{"formula": "Mn7V8Zn2Ni8Rh7", "sg": "Pmmm", "xc": "ML-DFT (r2SCAN)", "cohesive energy [eV/atom]": 4.63}
{"formula": "HfMnGe", "sg": "P4/nmm", "xc": "ML-DFT (r2SCAN)", "elastic tensor component C13 [GPa]": 64}
{"formula": "Y2ON", "sg": "C2/c", "xc": "ML-DFT (r2SCAN)", "interband contribution to ε_2 at 5 eV": 2.59}
{"formula": "K8NbAl7O24", "sg": "Pm-3m", "xc": "ML-DFT (r2SCAN)", "Young's modulus [GPa]": 177}
{"formula": "KLi3GdAt7", "sg": "P42/nmc", "xc": "ML-DFT (r2SCAN)", "Debye temperature [K]": 113}
{"formula": "Ag4TeO5", "sg": "I4/m", "xc": "ML-DFT (r2SCAN)", "elastic tensor component C44 [GPa]": 25.1}
{"formula": "Rb3AlGeO5", "sg": "Pna21", "xc": "ML-r2SCAN shifted to the HSE06 gap", "Abbe's number": 51.1}
{"formula": "Sc2NbIrIn", "sg": "Imm2", "xc": "ML-DFT (r2SCAN)", "universal elastic anisotropy (A_U)": 0.66}